Surrogate-model predictions

formula; theory; remark; ideal work of separation [J/m2]
Cu(100) [Fm3̄m] grown on CuCl(111)A [F4̄3m]; estimated r²SCAN+rVV10; this method failed a lab check: work of separation; 0.57
NbAs(001) [I4₁md] grown on SrZnF₄(001) [I4₁/a]; estimated r²SCAN+rVV10; this method failed a lab check: work of separation; 1.53
Ag(110) [Fm3̄m] grown on CaNb₂O₆(100) [Pbcn]; estimated r²SCAN+rVV10; this method failed a lab check: work of separation; 0.51
Fe₃Al(100) [Fm3̄m] grown on SrNb₄O₆(001) [P4/mmm]; estimated r²SCAN+rVV10; -; 2.78
NbB₂(112̄0) [P6/mmm] grown on BiInO₃(100) [Pna2₁]; estimated r²SCAN+rVV10; this method failed a lab check: work of separation; 2.27
TmMg(110) [Pm3̄m] grown on ScGe(010) [Cmcm]; estimated r²SCAN+rVV10; -; 1.87
NiSi₂(110) [Fm3̄m] grown on SnO₂(100) [P4₂/mnm]; estimated r²SCAN+rVV10; this method failed a lab check: work of separation; 1.72
Ta₂Se(001) [P4/nmm] grown on TiSi₂(001) [Cmcm]; estimated r²SCAN+rVV10; -; 0.54
NiSi₂(110) [Fm3̄m] grown on TaRuSb(110) [F4̄3m]; estimated r²SCAN+rVV10; this method failed a lab check: work of separation; 2.68
TmAu(111) [Pm3̄m] grown on CaNb₂O₄(010) [Pbcm]; estimated r²SCAN+rVV10; this method failed a lab check: work of separation; 1.59
MnIr(110) [P4/mmm] grown on SrGd₂O₄(001) [Pnma]; estimated r²SCAN+rVV10; this method failed a lab check: work of separation; 1.63
Pnma HfSi(001) on Fm-3m Rb2PbCl6(110); estimated r²SCAN+rVV10; this method failed a lab check: work of separation; 1.59
GaN(112̄0) [P6₃mc] grown on K₂Te(110) [Fm3̄m]; estimated r²SCAN+rVV10; -; 0.52
WC(101̄1) [P6̄m2] grown on PtCoO₂(0001) [R3̄m]; estimated r²SCAN+rVV10; -; 6.49
MgGeN₂(010) [Pna2₁] grown on CdP₂(100) [Pna2₁]; estimated r²SCAN+rVV10; -; 1.38
PdSi(111) [Pnma] grown on La₂O₃(0001) [P3̄m1]; estimated r²SCAN+rVV10; this method failed a lab check: work of separation; 1.2
AuSn(0001) [P6₃/mmc] grown on Li₂CN₂(100) [I4/mmm]; estimated r²SCAN+rVV10; this method failed a lab check: work of separation; 0.57
NbN(100) [Fm3̄m] grown on YH₂(111) [Fm3̄m]; estimated r²SCAN+rVV10; -; 1.94
Cr₅B₃(112) [I4/mcm] grown on MoP(101̄0) [P6̄m2]; estimated r²SCAN+rVV10; -; 4.12
Fddd TiSi2(111) on R-3m RbSmS2(11-20); estimated r²SCAN+rVV10; this method failed a lab check: work of separation; 0.84
Nb₃Au(111) [Pm3̄n] grown on SbI₃(0001) [R3̄]; estimated r²SCAN+rVV10; this method failed a lab check: work of separation; 1.82
Pb(100) [Fm3̄m] grown on Co(101̄1) [P6₃/mmc]; estimated r²SCAN+rVV10; -; 2.2
C2/c Cu6Sn5(001) on I4/m Ti5Se4(110); estimated r²SCAN+rVV10; -; 1.11
YCu₅(112̄1) [P6/mmm] grown on TlCl(110) [Pm3̄m]; estimated r²SCAN+rVV10; this method failed a lab check: work of separation; 1.18
SrMg₂Sb₂(0001) [P3̄m1] grown on KYS₂(0001) [R3̄m]; estimated r²SCAN+rVV10; -; 0.25
Ti₂Se(010) [Pnnm] grown on Pt₆Si₅(001) [P2₁/m]; estimated r²SCAN+rVV10; -; 3.33
Fd-3m LaRu2(100) on Fd-3m PrPt2(110); estimated r²SCAN+rVV10; -; 3.61
TiAl(001) [P4/mmm] grown on HgCdTe₂(001) [P4̄m2] [zincblende (100)]; estimated r²SCAN+rVV10; this method failed a lab check: work of separation; 2.8
PrCd(110) [Pm3̄m] grown on RuO₂(100) [P4₂/mnm]; estimated r²SCAN+rVV10; -; 4.09
PdHg(110) [P4/mmm] grown on BaAl₂O₄(0001) [P6₃22]; estimated r²SCAN+rVV10; this method failed a lab check: work of separation; 0.89
CaPtO₃(010) [Cmcm] grown on RuAs₂(010) [Pnnm]; estimated r²SCAN+rVV10; -; 1.14
MnSb(101̄0) [P6₃/mmc] grown on CuGaTe₂(110) [I4̄2d]; estimated r²SCAN+rVV10; this method failed a lab check: work of separation; 1.04